Machine-learning estimates, not calculations

Crystal	Functional	Remark	Interfacial work of separation [J/m^2]
cubic LaSn3 (100)/cubic antiperovskite Ca3PN (100) junction	ML-predicted r2SCAN+rVV10	this method failed a lab check: work of separation	1.4
MoSi2-type TaNi2 (001)/hexagonal Ru2B3 (10-12) junction	ML-predicted r2SCAN+rVV10	-	4.5